Rough figures, taken from calculations and perturbed at random.

For the n-SBH change of the tin dopant replacing silicon at site 1 of atomic plane 5 (coordinated by 4 Si) at the interface between silicon and amorphous Mo0.33Si0.67, sample 2, approximate HSE06 + SOC yields about 0.03 eV.
Within the approximate r2SCAN+rVV10 with HSE06 band edges approximation, the p-type SBH for rhombohedral Bi2Se3(0001) covered by cubic LaRh2(111) (remark: this method failed a lab check: a barrier's change between two metals on one substrate) takes the value about 0.9 eV.
For orthorhombic YCuS2(001) grown on orthorhombic GeSe(100), the VBO (YCuS2 relative to GeSe) at the approximate r2SCAN+rVV10 with HSE06 band edges level of theory is -1.52 eV.
With the approximate HSE06 functional, the metastable donor ionization energy (0/+) for a pair made of Ga on the Al site and Ge on the Al site in alpha-Al2O3 works out to 2.60 eV.
The approximate r2SCAN value of the energy of an interstitial in bulk Si relative to the main interface site for interstitial oxygen at the interface of germanium grown on (111)-oriented silicon (2D concentration of 1.95×10¹⁴ atoms per cm²) is about 0.0 eV.
The approximate HSE06 prediction for the migration barrier for 3D diffusion of As hopping between interstitial positions in C (Fd-3m, #227, diamond-cubic, +1 charge state, unpaired electrons: 2) (remark: If the spin changes on the way, to 0 unpaired electrons, the barrier in r2SCAN could be as low as 7.98 eV; If the spin changes on the way, to 0 unpaired electrons, the barrier in HSE06 could be as low as 7.86 eV) is about 8.60 eV.
